Within ML-r2SCAN+rVV10 with HSE06 band edges, a film of Ag(110) [Fm3̄m] on BaWO₄(001) [I4₁/a] (remark: this method failed a lab check) is found to have a barrier height ΦBn of 1.65 eV.
a film of TiO(201̄) [C2/m] on Sr₂NI(0001) [R3̄m] was studied in ML-r2SCAN+rVV10 with HSE06 band edges (remark: this method failed a lab check), where its barrier height ΦBn equals 0.38 eV.
a film of Ti₅Al₂C₃(0001) [R3̄m] on Ga₂Se₃(010) [Cc] was studied in ML-r2SCAN+rVV10 with HSE06 band edges (remark: this method failed a lab check), where its barrier height ΦBn equals 0.69 eV.
Within ML-r2SCAN+rVV10 with HSE06 band edges, a film of VN(100) [Fm3̄m] on MgO(100) [Fm3̄m] (remark: this method failed a lab check) is found to have a barrier height ΦBn of 2.96 eV.
Within ML-r2SCAN+rVV10 with HSE06 band edges, a film of Zr(0001) [P6₃/mmc] on CuAlO₂(011̄2) [R3̄m] (remark: this method failed a lab check) is found to have a barrier height ΦBn of 1.33 eV.
Within ML-r2SCAN+rVV10 with HSE06 band edges, a film of Ti₂O₃(0001) [R3̄c] on GaN(101̄0) [P6₃mc] (remark: this method failed a lab check) is found to have a barrier height ΦBn of 0.62 eV.
a film of Sr₃SnO(110) [Pm3̄m] on GaN(101̄0) [P6₃mc] was studied in ML-r2SCAN+rVV10 with HSE06 band edges (remark: this method failed a lab check), where its barrier height ΦBn equals 0.77 eV.
Within ML-r2SCAN+rVV10 with HSE06 band edges, a film of TiAl(101) [P4/mmm] on Ba₄As₂O(101) [I4/mmm], coincidence cell 2 (remark: this method failed a lab check) is found to have a barrier height ΦBn of 0.06 eV.
a film of AuSn₄(010) [Ccce] on MgWO₄(111̄) [P2/c] was studied in ML-r2SCAN+rVV10 with HSE06 band edges (remark: this method failed a lab check), where its barrier height ΦBn equals 0.50 eV.
Within ML-r2SCAN+rVV10 with HSE06 band edges, a film of Fe₃C(010) [Pnma] on SrTiN₂(001) [P4/nmm] (remark: this method failed a lab check) is found to have a barrier height ΦBn of 0.10 eV.
a film of PdCoO₂(011̄2) [R3̄m] on GaF₃(101̄4) [R3̄c], coincidence cell 4 was studied in ML-r2SCAN+rVV10 with HSE06 band edges (remark: this method failed a lab check), where its barrier height ΦBn equals 2.08 eV.
Pnma SrRuO3(100) on Pnma GeSe(001), fit 3 was studied in ML-r2SCAN+rVV10 with HSE06 band edges (remark: this method failed a lab check), where its barrier height ΦBn equals 0.90 eV.
Fd-3m YRh2(110) on Pbam PbZrO3(001) was studied in ML-r2SCAN+rVV10 with HSE06 band edges (remark: this method failed a lab check), where its barrier height ΦBn equals 0.54 eV.
Within ML-r2SCAN+rVV10 with HSE06 band edges, a film of NiS(022̄1) [R3m] on Cu₂CdGeTe₄(110) [I4̄2m] (remark: this method failed a lab check) is found to have a barrier height ΦBn of 0.34 eV.
a film of Zn(0001) [P6₃/mmc] on Bi₂Te₃(0001) [R3̄m] was studied in ML-r2SCAN+rVV10 with HSE06 band edges (remark: this method failed a lab check), where its barrier height ΦBn equals -0.83 eV.
a film of ZrGe(110) [Pnma] on TeO₂(101) [P4₁2₁2] was studied in ML-r2SCAN+rVV10 with HSE06 band edges (remark: this method failed a lab check), where its barrier height ΦBn equals 1.35 eV.
Within ML-r2SCAN+rVV10 with HSE06 band edges, a film of Mg(0001) [P6₃/mmc] on CaSc₂O₄(100) [Pnma] (remark: this method failed a lab check) is found to have a barrier height ΦBn of 1.62 eV.
a film of V₂B₃(010) [Cmcm] on HfO₂(110) [Fm3̄m] was studied in ML-r2SCAN+rVV10 with HSE06 band edges (remark: this method failed a lab check), where its barrier height ΦBn equals 1.55 eV.
a film of HfGe₂(010) [Cmcm] on SnO₂(110) [P4₂/mnm] was studied in ML-r2SCAN+rVV10 with HSE06 band edges (remark: this method failed a lab check), where its barrier height ΦBn equals -0.43 eV.
I4/mcm Ta2Si(101) on R-3m RbTmO2(0001), fit 3 was studied in ML-r2SCAN+rVV10 with HSE06 band edges (remark: this method failed a lab check; 4f levels left out), where its barrier height ΦBn equals 4.45 eV.
Within ML-r2SCAN+rVV10 with HSE06 band edges, a film of HfTe₂(0001) [P3̄m1] on SiSe₂(010) [Ibam] (remark: this method failed a lab check) is found to have a barrier height ΦBn of 1.19 eV.
Within ML-r2SCAN+rVV10 with HSE06 band edges, R-3m Bi3Se4(0001) on F-43m InP(100) (remark: this method failed a lab check) is found to have a barrier height ΦBn of 0.75 eV.
a film of HfRu(111) [Pm3̄m] on Cu₂O(111) [Pn3̄m] was studied in ML-r2SCAN+rVV10 with HSE06 band edges (remark: this method failed a lab check), where its barrier height ΦBn equals 0.71 eV.
a film of Pd₁₃Te₃(100) [Fd3̄m] on MgRh₂O₄(100) [Fd3̄m] was studied in ML-r2SCAN+rVV10 with HSE06 band edges (remark: this method failed a lab check), where its barrier height ΦBn equals 1.72 eV.
Within ML-r2SCAN+rVV10 with HSE06 band edges, Pm-3m PrHg(100) on P-4m2 InGaSb2(100) [zincblende (110)] (remark: this method failed a lab check; 4f levels left out) is found to have a barrier height ΦBn of -0.06 eV.
Within ML-r2SCAN+rVV10 with HSE06 band edges, P-3m1 Ta2C(0001) on Fd-3m Ge(111) (remark: this method failed a lab check) is found to have a barrier height ΦBn of 0.61 eV.
Within ML-r2SCAN+rVV10 with HSE06 band edges, a film of V₃Ge(110) [Pm3̄n] on CaO(100) [Fm3̄m] (remark: this method failed a lab check) is found to have a barrier height ΦBn of 1.10 eV.
Within ML-r2SCAN+rVV10 with HSE06 band edges, a film of Fe(110) [Im3̄m] on AlWO₄(201̄) [C2/m] (remark: this method failed a lab check) is found to have a barrier height ΦBn of 0.41 eV.
Within ML-r2SCAN+rVV10 with HSE06 band edges, a film of Pt(100) [Fm3̄m] on Si₂N₂O(010) [Cmc2₁], coincidence cell 3 (remark: this method failed a lab check) is found to have a barrier height ΦBn of 4.67 eV.
a film of TaC(100) [Fm3̄m] on MgGeP₂(100) [I4̄2d] was studied in ML-r2SCAN+rVV10 with HSE06 band edges (remark: this method failed a lab check), where its barrier height ΦBn equals 1.21 eV.
Within ML-r2SCAN+rVV10 with HSE06 band edges, P6/mmm TiB2(10-12) on P21212 As2SO6(001) (remark: this method failed a lab check) is found to have a barrier height ΦBn of 2.79 eV.
Within ML-r2SCAN+rVV10 with HSE06 band edges, a film of Ti(0001) [P6₃/mmc] on NaErS₂(101̄4) [R3̄m] (remark: this method failed a lab check; 4f levels left out) is found to have a barrier height ΦBn of 0.23 eV.